formula & symmetry & theory & effective mass of electrons [m₀] \\
\hline
MgAlCrS4 & Imma & ML-r2SCAN & 0.81 \\
rhombohedral ordered Ca2Ge0.5Si0.5 & R-3m & ML-r2SCAN & 0.43 \\
Y2TaO5 & P42/m & ML-r2SCAN & 1.89 \\
rhombohedral Br4MgNi & R-3m & ML-r2SCAN+U+rVV10 & 5.3 \\
cubic K4NaO12Pu3 & Im-3m & ML-r2SCAN & 2.77 \\
trigonal Fe2O10P2TiV & P31 & ML-r2SCAN+U & 17.0 \\
GeTa(PO4)3 & R3c & ML-r2SCAN & 3.3 \\
trigonal As2BaCeO8 & P-3 & ML-r2SCAN & 48 \\
orthorhombic BaBiFO2 & Cmcm & ML-r2SCAN & 0.87 \\
orthorhombic BrLa2PS5 & Pnma & ML-r2SCAN & 1.74 \\
monoclinic Cr2Fe3Mn2NaO15 & C2/m & ML-r2SCAN+U & 5.0 \\
monoclinic AlGa2O6Sc & C2/c & ML-r2SCAN, without spin-orbit coupling, over all directions & 0.41 \\
tetragonal AsCaNdO & P4/nmm & ML-r2SCAN & 0.43 \\
Ga8H18N2NiS2 & Pc & ML-r2SCAN+rVV10 & 1.05 \\
orthorhombic cesium bismuth molybdate (CsBiMo2O8) & Pccm & ML-r2SCAN & 2.11 \\
trigonal Be13Te17Zn4 & P3 & ML-r2SCAN & 0.50 \\